| Formula | Functional | Remark | Result |
|---|---|---|---|
| a-SiO2–Al2O3–Y2O3 (71 mol% SiO2, 18.7 mol% Al2O3, 10.3 mol% Y2O3) | ML-r2SCAN | a learned potential made the glass | estimated electronic gap counting tail states 4.65 eV |
| amorphous Ge8Si11Te81 | ML-HSE06 | a learned potential made the glass | estimated energy gap excluding band tails 1.35 eV |
| amorphous Si48Sr29Ta23 oxide | ML-r2SCAN | a learned potential made the glass | estimated electronic gap counting tail states 4.07 eV |
| a-Si0.92Al0.08O1.76N0.13 | ML-r2SCAN | a learned potential made the glass | estimated electronic gap counting tail states 4.50 eV |
| a-Te77Sc18Sb5 | ML-HSE06 | a learned potential made the glass | estimated energy gap excluding band tails 1.41 eV |
| a-SiO2–MgO–TiO2 (53 mol% SiO2, 43 mol% MgO, 4 mol% TiO2) | ML-r2SCAN | a learned potential made the glass | estimated electronic gap counting tail states 3.44 eV |
| a-Se63Ge30Si7 | ML-HSE06 | a learned potential made the glass | estimated energy gap excluding band tails 2.20 eV |
| a-Si0.47Ti0.38Ta0.15O1.64N0.29 | ML-r2SCAN | a learned potential made the glass | estimated electronic gap counting tail states 2.41 eV |